Machine-learning estimates, not calculations

## 4H-SiC, Mg substituting for C beside B in place of one Si atom
surrogate HSE06 results
remark: shallow levels aren't counted
ε(0/-1) above the valence band maximum: 1.64 eV